Estimates, from a fitted model

For each compound: ML-estimated thermal conductivity λ [W/(m K)]; ML-estimated heat of formation [eV atom⁻¹]; ML-estimated volume per atom [Å³ per atom]
GdNaO8W2 | 2.93 -2.68 12.81
Cs2HgSe4Sn | 0.441 -0.86 34.4
CuCr1.66Sn0.34S4 | 1.80 -0.76 17.59
AlAsNiO3Sr2 | 4.31 -2.42 15.10
Er3H2Se2Te2Tl | 1.32 -1.28 23.3
AsInS3 | 1.11 -0.43 22.6
CeMg2Bi2 | 3.38 -0.63 30.7
GaHfSn | 16.1 -0.47 20.0
CeFe4Si12 | 7.5 -0.41 13.65
As3VO7 | 2.15 -1.67 14.31
Rb0.1Li0.9YF4 | 4.38 -4.06 12.37
NaPrSe2 | 2.26 -1.90 27.3
Mg0.78Zn0.22O | 10.0 -2.83 9.45
BaSr(CO3)2 | 1.25 -2.53 13.92
Mo0.7W0.3C1.007 | 94 -0.23 10.30
Sn0.65In0.35S | 0.79 -0.57 23.8